Task: estimate the ML-r2SCAN meta-GGA result for Au₈CuMg₂ (space group Immm).
Answer: absorption cross section per particle volume (C_abs/V) for a small sphere immersed in water, 400 to 700 nm 24 μm²/μm³

Task: estimate the ML-r2SCAN+rVV10 result for SbSnBS4 (space group P21) (at 300 K).
Answer: isochoric heat capacity per unit volume 1.5 MJ/(m³ K)